Surrogate-model predictions

estimated HSE gives Feᵢ migration in β-silicon nitride (+2 charge state) a migration barrier of 0.39 eV. ML-predicted HSE predicts that Ca on Mo's site next to Y on Mo's site in 2H-MoS2 (space group P63/mmc) has an association energy (neutral pair from neutral constituents, energy cost of separating the pair) of 1.14 eV. ML-estimated HSE gives the Mn_La-N_O complex in hexagonal lanthanum oxide an association energy (Mn_La⁺ + N_O⁴⁺ ⇌ (Mn_La–N_O)⁵⁺, energy cost of separating the pair) of 1.12 eV. ML-estimated HSE gives C on Al's site next to O on N's site in wurtzite AlN (space group P63mc) (remark: shallow levels aren't counted) a (2-/4-) CTL above the VBM of 5.22 eV. ML-HSE gives the Ga_Si-N_O complex in zircon (ZrSiO₄) an association energy (Ga_Si⁻ + N_O⁵⁺ ⇌ (Ga_Si–N_O)⁴⁺, energy cost of separating the pair) of 3.01 eV. ML-predicted HSE gives the V_N-Clᵢ complex in hexagonal gallium nitride an association energy (V_N⁺ + Clᵢ⁰ ⇌ (V_N–Clᵢ)⁺, energy cost of separating the pair) of 1.77 eV. surrogate HSE predicts that the B_In-Li_Zn complex in IGZO (InGaZnO₄) (space group #10) (ordered alloy) has an association energy (B_In⁰ + Li_Zn⁻ ⇌ (B_In–Li_Zn)⁻, energy cost of separating the pair) of 0.16 eV. estimated HSE predicts that Fe on C's site next to vanadium (V, which isn't a vacancy) on Si's site in 4H-SiC (space group P63mc) (remark: shallow levels aren't counted) has a (3+/2+) CTL below the CBM of 3.04 eV. ML-estimated r²SCAN predicts that V_Si-mediated Sn_Si diffusion in orthorhombic nickel monosilicide has a migration barrier of 1.87 eV. ML-HSE predicts that C on O's site next to Cl on N's site in Si2N2O (space group Cmc21) (remark: shallow levels aren't counted) has a (0/2-) CTL above the VBM of 4.93 eV. ML-estimated HSE predicts that the Al_Ti-Coᵢ complex in anatase (titanium dioxide) has an association energy (Al_Ti⁰ + Coᵢ³⁺ ⇌ (Al_Ti–Coᵢ)³⁺, energy cost of separating the pair) of 0.5 eV. ML-estimated HSE gives Sn on Si's site next to interstitial O in zinc-blende SiGe (space group F-43m) (an ordered alloy) an association energy (EF at the VBM, energy cost of separating the pair) of -0.04 eV. ML-HSE gives the P_In-Hᵢ complex in bixbyite indium oxide (remark: shallow levels aren't counted) a (3+/+) CTL above the VBM of 2.05 eV. ML-estimated HSE gives the Pt_Si-Cuᵢ complex in diamond cubic silicon (space group #227) an association energy (Pt_Si⁻ + Cuᵢ⁺ ⇌ (Pt_Si–Cuᵢ)⁰, energy cost of separating the pair) of 0.85 eV. surrogate HSE predicts that the Be_Zr-Si_Zr complex in baddeleyite (zirconia) has an association energy (Be_Zr⁺ + Si_Zr⁺ ⇌ (Be_Zr–Si_Zr)²⁺, energy cost of separating the pair) of 0.87 eV. surrogate HSE gives the Ga_Ge-Feᵢ complex in germanium-I (remark: shallow levels aren't counted) a (+/0) CTL below the CBM of 0.69 eV. surrogate HSE gives N on C's site next to Te on C's site in C (space group Fd-3m) an association energy (EF at midgap, energy cost of separating the pair) of 2.12 eV. ML-predicted HSE gives the Ta_Sr-V_Ti complex in tetragonal strontium titanate an association energy (Ta_Sr³⁺ + V_Ti⁴⁻ ⇌ (Ta_Sr–V_Ti)⁻, energy cost of separating the pair) of 0.97 eV. ML-predicted HSE predicts that V_O-mediated Te_O diffusion in α-quartz germanium dioxide (+2 charge state) has a migration barrier of 3.2 eV. ML-estimated HSE gives Te on O's site next to Zr on Hf's site in monoclinic HfO2 (space group P21/c) (remark: shallow levels aren't counted) a (0/-) CTL above the VBM of 5.3 eV. estimated HSE gives the Re_Ga-Sn_Ga complex in zinc blende gallium arsenide (space group #216) (remark: shallow levels aren't counted) a (+/0) CTL above the VBM of 1.02 eV. ML-r²SCAN gives Pd migration by the interstitial mechanism in LiTaO3 (space group R3c) (rhombohedral, charge 0) a migration barrier of 0.77 eV. surrogate HSE gives the As_N-Si_B complex in hexagonal boron nitride an association energy (As_N⁰ + Si_B⁰ ⇌ (As_N–Si_B)⁰, energy cost of separating the pair) of 0.77 eV. ML-estimated HSE gives Fe on Al's site next to interstitial H in alpha-Al2O3 (space group R-3c) an association energy (Fe_Al⁰ + Hᵢ⁺ ⇌ (Fe_Al–Hᵢ)⁺, energy cost of separating the pair) of 0.2 eV.